Worth remembering: Te$_{0.9}$O$_{0.1}$ (space group No. 152) has an ML-estimated fundamental band gap of 0.61 eV. Worth remembering: Nd$_2$Ti has an ML-estimated melting point of 1564 kelvins. Worth remembering: Zr$_2$C$_3$ has an ML-estimated formation enthalpy of -0.70 eV per atom. Worth remembering: LaInPd2Mo3 has an ML-estimated Young's modulus of 126 GPa. Worth remembering: Nb$_{0.65}$Ti$_{0.35}$S$_2$ has an ML-estimated hardness of 2.7 GPa. Worth remembering: Cs$_3$Co$_2$F$_7$ has an ML-estimated maximum zone-centre phonon frequency of 479 wavenumbers. Worth remembering: Pr2Ti2O7 (Fd-3m) has an ML-estimated maximum zone-centre phonon frequency of 761 wavenumbers. Worth remembering: Cs$_5$Mo$_2$BrCl$_{12}$ has an ML-estimated ionization energy of 4.6 eV. Worth remembering: BeSm$_2$Se$_4$ (No. 227) has an ML-estimated compression modulus of 69 GPa. Worth remembering: CoBr$_2$O$_6$ has an ML-estimated compression modulus of 23.0 GPa. Worth remembering: La$_{0.9}$Y$_{0.1}$P has an ML-estimated compression modulus of 74 GPa. Worth remembering: CrSb$_3$Y has an ML-estimated Debye temperature of 287 K. Worth remembering: Eu$_2$Cd$_6$GeAs$_2$Se$_8$ has an ML-estimated fundamental band gap of 0.9 eV. Worth remembering: KLu(WSe4)2 has an ML-estimated total thermal conductivity of 1.99 W m⁻¹ K⁻¹. Worth remembering: Rb2PrCl5 has an ML-estimated melting point of 952 kelvins. Worth remembering: Nb$_{1.95}$Fe$_{0.05}$Sn$_2$O$_7$ has an ML-estimated fundamental band gap of 3.3 eV.